All values below are estimates from a machine-learned model of what the named method would give, not calculations or measurements. Some random noise has been added.

For the complex binding energy (isolated defects minus complex) for neutral pair from neutral constituents for a defect pair of a Ni substitutional on Al and interstitial Ni in corundum (aluminum oxide), the ML-estimated hybrid DFT (HSE06) value is 2.0 eV.
We consider Fe at an interstitial site at the boundary between Si (001) and a film of RhGa (relaxed from COD 1540930) (remark: an idealized interface), for which the ML-estimated DFT (r2SCAN) bulk-to-interface transfer energy (dopant energy at the best interface site minus that in the semiconductor) is about -2.4 eV.
Note that the ML-estimated DFT (r2SCAN) best-site segregation energy (interface minus semiconductor interior) for WSi2 on Si (001) with an interstitial Ni atom at the interface (remark: an idealized interface) is -1.5 eV.
The bulk-to-interface segregation energy for interstitial B at the In (body-centred tetragonal)/Si (111) interface (remark: an idealized interface), according to ML-estimated DFT (r2SCAN), is -2.19 eV.
Our ML-estimated DFT (r2SCAN) estimate of the segregation energy per atom (most stable interface position minus a position inside the semiconductor) for the ZrGe2/Ge (111) heterointerface hosting substitutional Bi on the Ge site (remark: an idealized interface) is about -1.2 eV.
Applied to a C–Te defect pair (C_Se–Te_Se) in 2H-WSe2 (P6_3/mmc, hexagonal), ML-estimated hybrid DFT (HSE06) gives the complex binding energy (positive means attraction) for neutral pair from neutral constituents as 0.5 eV.
In this work, the interfacial segregation energy for Mg on a host lattice site at the interface that Si (110) forms with Au (remark: an idealized interface) at the ML-estimated DFT (r2SCAN) level is -3.22 eV.
What does ML-estimated r2SCAN+rVV10 give for the relaxed work of separation of the Ca (001)/Ga2O3 (100) (β-gallia type) boundary decorated with 5.7 S atoms per square nanometre (remark: this method failed a lab check: a work of adhesion's change between two substrates)? 1.5 J m-2.
The minimum segregation energy (interface minus semiconductor interior, at the most favourable site) obtained with ML-estimated DFT (r2SCAN) for an interface between NbPt2 (relaxed from COD 1523673) and Si (111) containing interstitial Co (remark: an idealized interface) is -1.6 eV.
ML-estimated hybrid DFT (HSE06) puts the binding energy (positive if they attract) (between neutral defects) for Ni_{i}-Ni_{Si} in Si at 1.8 eV.
The table lists the ML-estimated hybrid DFT (HSE06) binding energy (positive if they attract) (between neutral defects) for interstitial Co next to interstitial Pd in zinc-blende SiGe (F-43m, an ordered alloy) as 1.1 eV.
Note on the B$_\text{i}$-As$_\text{C}$ associate in 3C-SiC (F$\bar{4}$3m, #216): binding energy (positive = bound) for neutral pair from neutral constituents with ML-estimated hybrid DFT (HSE06) is about 0.12 eV.
Property: interface segregation energy (referenced to the dopant inside the semiconductor, negative if the best interface site attracts it); system: an interstitial N atom where Ag (fcc) meets Si (110) (remark: an idealized interface); ML-estimated DFT (r2SCAN) value: -1.2 eV.
When Hf4CuSi4 on Si (001) with one Ga atom in place of a host Si atom at the interface (remark: an idealized interface) is treated with ML-estimated DFT (r2SCAN), the segregation energy (energy change on moving the dopant from inside the semiconductor to its most stable interface site) is -1.5 eV.
In the ML-estimated hybrid DFT (HSE06) description of the complex formed by interstitial Ni and a substitutional B impurity in Ge (germanium), the binding energy Eb (positive means attraction) for neutral pair from neutral constituents is 1.1 eV.
Turning to Cr (110) bonded to Ti-terminated Mn5Si3-type Ti5Si3 (0001) with S impurities at 9.1e14 cm⁻² in between (remark: this method has passed no lab check, and failed one on pairs that react), the ML-estimated r2SCAN+rVV10 relaxed interfacial work of separation amounts to 1.9 J m-2.
